Surrogate-model predictions

La2O3 in P-3m1, Sn migration by the interstitial mechanism, hexagonal, charge +2; estimated HSE06; migration barrier: 1.1 eV
4H-SiC, I_i diffusion, singly negative; ML-predicted r2SCAN; migration barrier: 1.28 eV
LaAlO3 in R-3c, Si migration by the interstitial mechanism, rhombohedral, charge -2; ML-r2SCAN; migration barrier: 1.36 eV
α-quartz GeO2, Sb_i diffusion, net charge +5; estimated HSE06; migration barrier: 1.34 eV